# Approximate values from a learned model for real and hypothetical materials (not calculations)

crystal	space group	case	method	remark	result
amorphous As51Ga22Sb6Te21	-	-	ML-HSE	a learned potential made the glass	estimated Eg (without band tails) 1.6 eV
CsEuMgPaBr9	Cmc2_1	-	ML-r2SCAN+rVV10	-	valence-band hole effective mass 48 m₀
RbScMo2O8	P-3m1	(01-11) facet, from the bulk band edges	ML-HSE	-	valence band maximum below the vacuum level 8.8 eV
PdGa/GaN(10-10) interface	-	-	ML-r2SCAN with HSE06 band edges	this method failed a lab check	barrier height ΦBn 1.3 eV
La2GaSbSe4	Cmcm	-	ML-r²SCAN	-	compression modulus 49 GPa
largely disordered Hf3Ca/a-ZrO2 interface	-	-	ML-r²SCAN	a learned potential made the glass; this method failed a lab check	EWF 3.5 eV
YMg4Pt5	P4/mmm	-	ML-r²SCAN	-	estimated E_gap 0.0 eV
Hf	P6_3/mmc	platinum dissolved at low concentration	ML-r²SCAN	-	solution enthalpy referenced to the pure solute element -1.0 eV
Zr2Se(010) (Pnnm) with a Sb(0001) (R-3m) overlayer	-	-	ML-r2SCAN+rVV10	this method failed a lab check	work of separation per unit area 1.8 J/m^2
amorphous Zr0.4Y0.25Hf0.22Ti0.13O1.875	-	-	ML-r2SCAN+rVV10	a learned potential made the glass	modulus of elasticity in tension 133 GPa
BaCoSb	P-6m2	-	ML-PBEsol+SOC	-	ρ(300 K) 94 μΩ-cm
SrMoON2	Pmc2_1	(021) facet, from the bulk band edges	ML-HSE	-	valence band maximum below the vacuum level 5.8 eV
Zr2Fe3Ge	P63/mmc	-	ML-GGA-PBEsol	-	ρ(300 K) 47 μΩ-cm
SrSb2As2O7	R-3	(0001) facet	ML-r²SCAN	-	valence band maximum below the vacuum level 5.4 eV
Al2SiO5(001)–Pt(001) interface	-	-	ML-r2SCAN+rVV10	this method failed a lab check	interface separation energy 1.0 J/m^2
HfTaSi	P4/mbm	-	ML-r²SCAN	-	compression modulus 181 GPa
Hf3AlRu2	P6_3/mmc	-	ML-r²SCAN	-	compression modulus 168 GPa
film of LuMg(100) (Pm-3m) on CdZnTe2(001) (P-4m2) [zincblende (100)], lattice match 3	-	-	ML-r2SCAN+rVV10 with HSE06 band edges	this method failed a lab check	barrier height ΦBn 0.5 eV
K2AlP2S7	C2/m	(131) facet	ML-r2SCAN+rVV10	-	valence band maximum below the vacuum level 5.5 eV
Ge4Se3Te	P-1	tellurium-on-germanium antisite defect, at the defect's most favorable μ limit	ML-r2SCAN+rVV10 with HSE06 band edges	further charges may be stable	formation energy for EF in the middle of the band gap 1.4 eV
largely disordered Ba3Ir/a-HfO2 interface	-	-	ML-r²SCAN	a learned potential made the glass	unrelaxed Wad 2.6 J/m^2
Ba2YGaO5	P2_1/c	-	ML-r2SCANh	-	ε_inf 3.6
film of Ni3N(0001) (P6_322) on LaInO3(100) (Pnma)	-	-	ML-r2SCAN+rVV10 with HSE06 band edges	this method failed a lab check	barrier height ΦBn 1.4 eV
Nb2C(01−11)–Zr(0001) interface	-	-	ML-r2SCAN+rVV10	this method failed a lab check	interface separation energy 4.0 J/m^2
Na3AlP2	Ibam	-	ML-HSE	-	ε_inf 5.7
BePd/Si(111) interface, with C segregated at the interface	-	-	ML-r2SCAN with HSE06 band edges	this method failed a lab check	barrier height ΦBn 0.6 eV
KCd2Cl5	Cmcm	-	ML-r2SCAN+rVV10	-	ΔHf -1.6 eV per atom
Ti4N3	Cmmm	-	ML-r2SCAN+rVV10	-	shear modulus 143 GPa
Be3Zn2CdSi6Sb12	P-1	Si vacancy, in the growth that favours it most	ML-r2SCAN with HSE06 band edges	further charges may be stable	formation energy for EF in the middle of the band gap 1.3 eV
film of a-Y0.9Ti0.1O1.55 on ML WS2	-	-	ML-r2SCAN with hybrid band edges	a learned potential made the glass; this method failed a lab check	conduction band offset ΔEc (positive if lower in WS2) 3.1 eV
F impurity in Mo at T = 450 K	-	-	ML-r²SCAN	-	intergranular segregation free energy -2.7 eV
KNaPuBr6	Pnma	(201) surface, from the bulk band edges	ML-r2SCAN+U+rVV10	-	valence band maximum below the vacuum level 7.0 eV